Machine-learning estimates, not calculations

With ML-DFT-HSE06, we obtain for C-site vanadium next to Si-site P in 4H-silicon carbide a binding energy (positive if they attract) (P_Si(+1) + vanadium_C(0) → P_Si–vanadium_C(+1)) of 0.85 eV.

Calculations on an extra, interstitial Na atom beside Ba substituting for Hf in monoclinic HfO2 with ML-predicted HSE06 yield a binding energy of the complex formed via Ba_Hf(0) + Na_i(+1) → Ba_Hf–Na_i(+1) of 0.37 eV.